Estimates for ideal, clean interfaces

ML-r2SCAN+rVV10 predicts that the CuAl(11-2)/NdAlO3(10-14) interface (remark: this method failed a lab check: work of separation) has a work of separation of 1.42 J/m².
ML-r2SCAN+rVV10 gives the YPtSb(110)/RbLaS2(10-14) interface a work of separation of 0.79 J/m².
ML-r2SCAN+rVV10 gives the YAg(100)/In(110) interface a work of separation of 2.19 J/m².
ML-r2SCAN+rVV10 predicts that Fm-3m ThSe(100) on Fd-3m ZnCr2O4(100) (remark: this method failed a lab check: work of separation) has a work of separation of 3.29 J/m².
ML-r2SCAN+rVV10 predicts that the Hf5Te4(100)/Bi2GeTe4(0001) interface (remark: this method failed a lab check: work of separation) has a work of separation of 0.38 J/m².
ML-r2SCAN+rVV10 predicts that the Nb2AlC(0001)/PtO2(100) interface (remark: this method failed a lab check: work of separation) has a work of separation of 5.69 J/m².
ML-r2SCAN+rVV10 gives Cmcm NbB(010) on Pnma YCuS2(100) (remark: this method failed a lab check: work of separation) a work of separation of 1.72 J/m².
ML-r2SCAN+rVV10 gives the RbAlF4(001)/CsAuCl3(001) interface a work of separation of 0.19 J/m².
ML-r2SCAN+rVV10 predicts that the PdAs2(111)/Na3P(10-10) interface (remark: this method failed a lab check: work of separation) has a work of separation of 1.07 J/m².
ML-r2SCAN+rVV10 gives the VIr3(100)/ZrSi2(001) interface a work of separation of 4.82 J/m².
ML-r2SCAN+rVV10 gives Im-3m Mo(110) on P21/c Bi2O3(10-1) (remark: this method failed a lab check: work of separation) a work of separation of 1.24 J/m².
ML-r2SCAN+rVV10 gives the Fe(111)/PtSn2(111) interface a work of separation of 2.41 J/m².
ML-r2SCAN+rVV10 predicts that the ZrTe2(0001)/Pd2B(010) interface has a work of separation of 1.06 J/m².
ML-r2SCAN+rVV10 gives Fddd TiSi2(001) on Pm-3m LaCd(111) a work of separation of 2.18 J/m².
ML-r2SCAN+rVV10 predicts that I41/amd Sn(100) on Pm-3m TlCl(110) (remark: this method failed a lab check: work of separation) has a work of separation of 0.41 J/m².
ML-r2SCAN+rVV10 predicts that Fm-3m Ca(100) on P-6m2 ZrTe(11-20) has a work of separation of 1.35 J/m².
ML-r2SCAN+rVV10 predicts that the ScNiSb(110)/CuInSe2(101) interface has a work of separation of 1.31 J/m².
ML-r2SCAN+rVV10 gives the Zr2Ni(101)/NbSe3(10-1) interface a work of separation of 2.61 J/m².
ML-r2SCAN+rVV10 predicts that the Co2FeAl(110)/Zn(10-10) interface has a work of separation of 3.02 J/m².
ML-r2SCAN+rVV10 predicts that the SmRh(111)/ZrRu(100) interface has a work of separation of 3.95 J/m².
ML-r2SCAN+rVV10 predicts that Hf(0001)/B2O3(01−11) (remark: this method failed a lab check: a work of adhesion's change between two substrates) has a work of separation of 1.21 J/m².
ML-r2SCAN+rVV10 gives Pb(111)/O-terminated PtCoO2(0001) (remark: this method has passed no lab check, and failed one on pairs that react) a work of separation of 2.42 J/m².
ML-r2SCAN+rVV10 gives Cu(001)/SnO2(100) (remark: this method failed a lab check: a work of adhesion's change between two substrates) a work of separation of 1.41 J/m².
ML-r2SCAN+rVV10 predicts that P4mm PbTiO3(100) on Cmc21 Si2N2O(100) has a work of separation of 1.3 J/m².